Estimated by a model fitted to DFT

trititanium aluminide (10-10) [P6_3/mmc]/yttrium disilicide (001) [I4_1/amd] interface
functional: ML-predicted r2SCAN+rVV10
work of separation: 3.51 J/m²

Nb4AlC3(0001) [P6_3/mmc]/lithium peroxide (0001) [P6_3/mmc] interface
functional: ML-predicted r2SCAN+rVV10
remark: this method failed a lab check: work of separation
work of separation: 9 J/m²

IrGe(001) [Pnma]/Bi2Te2S(0001) [R-3m] interface
functional: ML-predicted r2SCAN+rVV10
remark: this method failed a lab check: work of separation
work of separation: 0.63 J/m²

copper(001)/osmium diboride (210) (ruthenium diboride type)
functional: ML-predicted r2SCAN+rVV10
remark: this method has passed no lab check, and failed one on pairs that react
work of separation: 3.18 J/m²

Fm-3m Pt(100) on R-3m MoB2(10-14)
functional: ML-predicted r2SCAN+rVV10
work of separation: 4.48 J/m²

beryllium aluminate (100) [Pnma]/SrMg2As2(10-11) [P-3m1] interface
functional: ML-predicted r2SCAN+rVV10
work of separation: 1.69 J/m²

P63/mmc Mg(0001) on F-43m SiC(111)B
functional: ML-predicted r2SCAN+rVV10
remark: this method failed a lab check: work of separation
work of separation: 2.93 J/m²

neodymium monotelluride (100) [Fm-3m]/tantalum diboride (10-12) [P6/mmm] interface
functional: ML-predicted r2SCAN+rVV10
work of separation: 2.16 J/m²

calcium monophosphide (10-10) [P-62m]/AlGaAs2(100) [P-4m2] [zincblende (110)] interface
functional: ML-predicted r2SCAN+rVV10
work of separation: 1.18 J/m²

magnesium telluride (11-20) [P6_3mc]/zinc monoantimonide (100) [Pbca] interface
functional: ML-predicted r2SCAN+rVV10
work of separation: 0.43 J/m²

Fm-3m Cu(100) on Cmc21 WP2(010)
functional: ML-predicted r2SCAN+rVV10
work of separation: 2.27 J/m²

ErAuSn(110) [F-43m]/magnesium fluoride (110) [P4_2/mnm] interface
functional: ML-predicted r2SCAN+rVV10
work of separation: 1.16 J/m²

P63mc ZnS(0001)A on Fm-3m Cs2PbCl6(111)
functional: ML-predicted r2SCAN+rVV10
work of separation: 0.85 J/m²

zirconium pentatelluride (021) [Cmcm]/scandium monosilicide (001) [Cmcm] interface
functional: ML-predicted r2SCAN+rVV10
work of separation: 1.41 J/m²

copper(110) [Fm-3m]/sodium arsenide (10-10) [P6_3/mmc] interface
functional: ML-predicted r2SCAN+rVV10
remark: this method failed a lab check: work of separation
work of separation: 1.07 J/m²

P4/mmm NbIr(100) on P4mm PbTiO3(100)
functional: ML-predicted r2SCAN+rVV10
remark: this method failed a lab check: work of separation
work of separation: 2.81 J/m²

dihafnium silicide (211) [I4/mcm]/PtCoO2(01-12) [R-3m] interface
functional: ML-predicted r2SCAN+rVV10
work of separation: 3.86 J/m²

Fm-3m Ni(100) on R-3m LaSb5O12(10-14)
functional: ML-predicted r2SCAN+rVV10
remark: this method failed a lab check: work of separation
work of separation: 1.98 J/m²

calcium stannate (10-14) [R-3]/cesium lead chloride (100) [Pm-3m] interface
functional: ML-predicted r2SCAN+rVV10
work of separation: 0.93 J/m²

CuZn(110)/niobium pentoxide (111) (B-type pentoxide type)
functional: ML-predicted r2SCAN+rVV10
remark: this method failed a lab check: a work of adhesion's change between two substrates
work of separation: 0.69 J/m²

osmium(0001)/dinickel silicide (101) (Co2Si type)
functional: ML-predicted r2SCAN+rVV10
remark: this method has passed no lab check, and failed one on pairs that react
work of separation: 4.79 J/m²

lanthanum tristannide (100) [Pm-3m]/silver thiophosphate (100) [Pmn2_1] interface
functional: ML-predicted r2SCAN+rVV10
remark: this method failed a lab check: work of separation
work of separation: 1.31 J/m²

Mo3B2(100) [P4/mbm]/barium orthoplumbate (112) [I4/mmm] interface
functional: ML-predicted r2SCAN+rVV10
remark: this method failed a lab check: work of separation
work of separation: 3.32 J/m²

nickel(100) [Fm-3m]/aluminum phosphide (100) [F-43m] interface
functional: ML-predicted r2SCAN+rVV10
remark: this method failed a lab check: work of separation
work of separation: 3.57 J/m²